Estimates, from a fitted model

Columns: ML-estimated effective mass of electrons [m₀]; ML-estimated atomic volume Ω [Å³]; ML-estimated point of fusion [K]
Na9Ho2Cl15, 4.02 24.8 858
Cd1.45In0.8Sm0.3Pb0.45O4, 0.235 13.45 1548
Cd1.15In0.51Sc1.19Sn0.15O4, 0.349 12.85 1913
Al4In5Sb9, 0.058 31.4 937
Zn2O, 0.271 14.00 1158
KHgO, 0.64 23.4 865
Na0.7Ag0.3Cl, 0.466 22.3 776
KBaP, 0.302 33.9 1245